Surrogate-model predictions

Formula & Functional & Remark & Work of separation [J/m²] \\
\hline
RuO₂(101) covered by NdCd(100) & ML-r²SCAN+rVV10 & - & 4.9 \\
YGe(010) covered by YbPd(111) & ML-r²SCAN+rVV10 & - & 2.4 \\
CsPbCl₃(110) covered by Ru(10-11) & ML-r²SCAN+rVV10 & this method failed a lab check: work of separation & 1.1 \\
CoAl(110) on a SrHfO₃(001) substrate & ML-r²SCAN+rVV10 & this method failed a lab check: a work of adhesion's change between two substrates & 1.4 \\
cubic C(100) covered by PtS(112) & ML-r²SCAN+rVV10 & - & 2.2 \\
CaF₂(111) covered by Zr₂Si(001) & ML-r²SCAN+rVV10 & this method failed a lab check: work of separation & 0.8 \\
K(110) on TiO2(101) (rutile structure) & ML-r²SCAN+rVV10 & this method failed a lab check: a work of adhesion's change between two substrates & 0.9 \\
TbMg(100) covered by Ba₂Nb₅O₉(001) & ML-r²SCAN+rVV10 & - & 2.5 \\